Estimated by a model fitted to DFT

| compound | space group | case | method | result |
|---|---|---|---|---|
| zinc-blende silicon carbide | - | Au-for-Si substitution complexed with an interstitial F atom | ML-hybrid DFT (HSE06) | pair binding energy for Au_Si[1-] + F_i[1-] ⇌ (Au_Si–F_i)[2-] (positive if bound) 0.24 eV |
| monoclinic HfO2 | P21/c | Mo on Hf's site next to interstitial Cu | estimated hybrid DFT (HSE06) | pair binding energy for Mo_Hf[1+] + Cu_i[1+] ⇌ (Mo_Hf–Cu_i)[2+] (positive if bound) 0.09 eV |
| rutile tin dioxide | - | Re-for-Sn substitution complexed with an interstitial Li atom | surrogate hybrid DFT (HSE06) | pair binding energy for Re_Sn[2+] + Li_i[1+] ⇌ (Re_Sn–Li_i)[3+] (positive if bound) -0.66 eV |
| zinc-blende Si0.5Ge0.5 | - | Pd-for-Si substitution complexed with a Si vacancy, chemically ordered alloy | ML-predicted hybrid DFT (HSE06) | pair binding energy for Pd_Si[1+] + V_Si[0] ⇌ (Pd_Si–V_Si)[1+] (positive if bound) 0.64 eV |
| alpha-quartz SiO2 | P3221 | C on O's site next to P on O's site | ML-predicted hybrid DFT (HSE06) | pair binding energy for neutral defects (positive if bound) 3.02 eV |
| anatase (titanium dioxide) | - | Nb-for-Ti substitution complexed with an interstitial vanadium atom | ML-hybrid DFT (HSE06) | pair binding energy for EF at the CBM (positive if bound) 0.05 eV |
| θ-alumina | - | C-for-Al substitution complexed with a Li-for-Al substitution | estimated hybrid DFT (HSE06) | pair binding energy for C_Al[1+] + Li_Al[2-] ⇌ (C_Al–Li_Al)[1-] (positive if bound) 1.63 eV |
| cubic diamond (carbon) | - | Al substitutional complexed with an interstitial Mn atom | ML-estimated hybrid DFT (HSE06) | pair binding energy for Al_C[0] + Mn_i[2+] ⇌ (Al_C–Mn_i)[2+] (positive if bound) 2.46 eV |
| diamond cubic silicon | - | Br substitutional complexed with a Pt substitutional | ML-predicted hybrid DFT (HSE06) | pair binding energy for Br_Si[2+] + Pt_Si[0] ⇌ (Br_Si–Pt_Si)[2+] (positive if bound) 1.53 eV |
| β-silicon nitride | - | Al-for-Si substitution complexed with an In-for-Si substitution | estimated hybrid DFT (HSE06) | pair binding energy for EF at the CBM (positive if bound) -0.74 eV |
| IGZO | P2/m, #10 | As-for-O substitution complexed with a N-for-O substitution, chemically ordered alloy | estimated hybrid DFT (HSE06) | pair binding energy for neutral defects (positive if bound) 0.93 eV |
| zinc-blende gallium phosphide | - | Be-for-Ga substitution complexed with an interstitial Co atom | ML-hybrid DFT (HSE06) | pair binding energy for Be_Ga[1-] + Co_i[0] ⇌ (Be_Ga–Co_i)[1-] (positive if bound) 0.34 eV |
| h-boron nitride | - | Li-for-B substitution complexed with a N vacancy | surrogate hybrid DFT (HSE06) | pair binding energy for EF at the VBM (positive if bound) 2.97 eV |
| wurtzite aluminum nitride | P6_3mc, #186 | Ca-for-Al substitution complexed with a Na-for-Al substitution | estimated hybrid DFT (HSE06) | pair binding energy for Ca_Al[0] + Na_Al[1+] ⇌ (Ca_Al–Na_Al)[1+] (positive if bound) 0.75 eV |
| baddeleyite (zirconia) | - | Mo-for-Zr substitution complexed with a Zn-for-Zr substitution | surrogate hybrid DFT (HSE06) | pair binding energy for Fermi level at the host's own trapped hole's level (positive if bound) -0.05 eV |
| α-quartz germanium dioxide | - | Ga-for-O substitution complexed with an interstitial H atom | estimated hybrid DFT (HSE06) | pair binding energy for Ga_O[3+] + H_i[1+] ⇌ (Ga_O–H_i)[4+] (positive if bound) -0.89 eV |
| wurtzite gallium nitride | - | Mg-for-Ga substitution complexed with an interstitial vanadium atom | ML-hybrid DFT (HSE06) | pair binding energy for Mg_Ga[1-] + vanadium_i[2+] ⇌ (Mg_Ga–vanadium_i)[1+] (positive if bound) 1.36 eV |
| monoclinic gallium oxide | - | Ge-for-Ga substitution complexed with an interstitial Fe atom | ML-hybrid DFT (HSE06) | pair binding energy for Ge_Ga[1+] + Fe_i[0] ⇌ (Ge_Ga–Fe_i)[1+] (positive if bound) -0.01 eV |
| 2H-molybdenum disulfide | P6_3/mmc, #194 | Al-for-Mo substitution complexed with a Si-for-Mo substitution | ML-predicted hybrid DFT (HSE06) | pair binding energy for Al_Mo[2-] + Si_Mo[1-] ⇌ (Al_Mo–Si_Mo)[3-] (positive if bound) -0.08 eV |
| CuAu-type In0.5Ga0.5As | - | La-for-Ga substitution complexed with a Zr-for-Ga substitution, chemically ordered alloy | ML-hybrid DFT (HSE06) | pair binding energy for EF at the CBM (positive if bound) 0.03 eV |
| α-tin monoxide | P4/nmm, #129 | K-for-Sn substitution complexed with a Mg-for-Sn substitution | surrogate hybrid DFT (HSE06) | pair binding energy for EF at the CBM (positive if bound) -0.06 eV |
| diamond-cubic Ge | Fd-3m | As on Ge's site next to O on Ge's site | ML-predicted hybrid DFT (HSE06) | pair binding energy for As_Ge[1+] + O_Ge[0] ⇌ (As_Ge–O_Ge)[1+] (positive if bound) 1.05 eV |
| zinc-blende InP | F-43m | Cd on In's site next to Hf on In's site | ML-estimated hybrid DFT (HSE06) | pair binding energy for EF at midgap (positive if bound) 0.32 eV |
| zinc-blende ZnS | F-43m, #216 | interstitial F atom complexed with an interstitial Na atom | ML-hybrid DFT (HSE06) | pair binding energy for EF at the VBM (positive if bound) 0.01 eV |
| C-type yttrium oxide | - | Sr-for-Y substitution complexed with an interstitial Co atom | ML-estimated hybrid DFT (HSE06) | pair binding energy for Sr_Y[1-] + Co_i[2+] ⇌ (Sr_Y–Co_i)[1+] (positive if bound) 0.77 eV |
| tetragonal SrTiO3 | I4/mcm | Al on Ti's site next to Y on Sr's site | surrogate hybrid DFT (HSE06) | pair binding energy for Al_Ti[1-] + Y_Sr[1+] ⇌ (Al_Ti–Y_Sr)[0] (positive if bound) -0.1 eV |
| bixbyite indium oxide | - | Lu-for-In substitution complexed with a Mo-for-In substitution | estimated hybrid DFT (HSE06) | pair binding energy for Lu_In[0] + Mo_In[1+] ⇌ (Lu_In–Mo_In)[1+] (positive if bound) 0.05 eV |
| cubic scandium oxide | - | Mg-for-Sc substitution complexed with a Sr-for-Sc substitution | surrogate hybrid DFT (HSE06) | pair binding energy for Mg_Sc[0] + Sr_Sc[1+] ⇌ (Mg_Sc–Sr_Sc)[1+] (positive if bound) 0.96 eV |
| rhombohedral lanthanum aluminate | - | Ti-for-La substitution complexed with a W-for-Al substitution | surrogate hybrid DFT (HSE06) | pair binding energy for EF at the VBM (positive if bound) 0 eV |
| calcium fluoride | Fm-3m, #225 | As-for-F substitution complexed with a F-on-Ca antisite | estimated hybrid DFT (HSE06) | pair binding energy for As_F[0] + F_Ca[1-] ⇌ (As_F–F_Ca)[1-] (positive if bound) 3.92 eV |
| hafnium silicate | I4_1/amd, #141 | Be-for-Hf substitution complexed with a Sr-for-Si substitution | ML-predicted hybrid DFT (HSE06) | pair binding energy for Be_Hf[1-] + Sr_Si[0] ⇌ (Be_Hf–Sr_Si)[1-] (positive if bound) 2.71 eV |